Estimated by a model fitted to DFT

Within ML-r²SCAN+rVV10, Pm3̄m YbIn(100) on top of C2/c Bi₂Ti₄O₁₁(100) (remark: this method failed a lab check: work of separation) is found to have an ideal work of separation (W_sep) of 2.25 J m-2.